## Tl2PbMgO6 in R3
ML-r²SCAN results
remark: without LO-TO splitting
ω_max(Γ): 568 cm^-1

## ZnNiCr4Se8 in F-43m
ML-r²SCAN results
remark: without LO-TO splitting
ω_max(Γ): 294 cm^-1